Surrogate-model predictions

[ML-predicted r2SCAN+rVV10] Ta3N5(001) grown on tetragonal BaTiO3(100): work of separation = 1.92 J m-2
[ML-predicted r2SCAN+rVV10] Pmc21 InGaN2(100) [wurtzite (11-20)] on I-42d ZnGeP2(101): work of separation = 1.58 J m-2
[ML-predicted r2SCAN+rVV10] Fe4N(111) grown on Nb(111): work of separation = 4.39 J m-2
[ML-predicted r2SCAN+rVV10] ZrTe3(001) grown on Ta(110): work of separation = 1.94 J m-2
[ML-predicted r2SCAN+rVV10] Hf(0001) grown on B6O(0001) (remark: this method failed a lab check: work of separation): work of separation = 4.83 J m-2
[ML-predicted r2SCAN+rVV10] R-3m LiPb(01-12) on Pnna GeAsSe(001) (remark: this method failed a lab check: work of separation): work of separation = 0.42 J m-2
[ML-predicted r2SCAN+rVV10] Fe2B(001) grown on Nb3Al2C(100): work of separation = 4.33 J m-2
[ML-predicted r2SCAN+rVV10] I4/mcm Hf2Si(101) on P-62m Pd2Ge(10-10): work of separation = 3.89 J m-2
[ML-predicted r2SCAN+rVV10] MnGa(001) grown on ZrSi2(010): work of separation = 3.69 J m-2
[ML-predicted r2SCAN+rVV10] V(111) grown on CaAgAs(10-10) (remark: this method failed a lab check: work of separation): work of separation = 3.24 J m-2
[ML-predicted r2SCAN+rVV10] GaAs(110) grown on NaCl(110): work of separation = 0.62 J m-2
[ML-predicted r2SCAN+rVV10] Ac(111) grown on Ti5Si4(100): work of separation = 2.44 J m-2
[ML-predicted r2SCAN+rVV10] La2BiO2(101) grown on Pd(110): work of separation = 2.74 J m-2
[ML-predicted r2SCAN+rVV10] Mg(10-11) grown on PtGeSe(010) (remark: this method failed a lab check: work of separation): work of separation = 1.7 J m-2
[ML-predicted r2SCAN+rVV10] Ti3Al(10-10) grown on Mg2Sn(111) (remark: this method failed a lab check: work of separation): work of separation = 1.96 J m-2
[ML-predicted r2SCAN+rVV10] BaPd(010) grown on Ca4As2O(101) (remark: this method failed a lab check: work of separation): work of separation = 0.83 J m-2
[ML-predicted r2SCAN+rVV10] PtGe(001) grown on SrTiO3(100) (remark: this method failed a lab check: work of separation): work of separation = 1.19 J m-2
[ML-predicted r2SCAN+rVV10] Mo3Ge(100) grown on ZrGe2(010): work of separation = 3.27 J m-2
[ML-predicted r2SCAN+rVV10] Pm-3m ZrRh3(100) on Pm-3n Mo3Ge(100): work of separation = 5.13 J m-2
[ML-predicted r2SCAN+rVV10] GaP(110) grown on NaTmS2(10-14): work of separation = 0.66 J m-2
[ML-predicted r2SCAN+rVV10] FeSe2(101) grown on MgSiAs2(101): work of separation = 0.74 J m-2
[ML-predicted r2SCAN+rVV10] P63/mmc V2GaC(0001) on I4/mmm In(001): work of separation = 3.03 J m-2
[ML-predicted r2SCAN+rVV10] P63/mmc Pt2B(0001) on Pnma Ni2Si(001): work of separation = 3.86 J m-2
[ML-predicted r2SCAN+rVV10] Cu3Sn(001) grown on PdSi(011): work of separation = 1.98 J m-2